Zn0.875Cd0.0625Mg0.0625S/Al0.0625Ga0.9375P heterojunction on AlP(001); ML-HSE06+SOC (remark: this method failed a lab check); electron barrier from the first layer into the second 0.07 eV
CrNi4Te2 in I4/mcm, no. 140; ML-r²SCAN; bulk modulus 76 GPa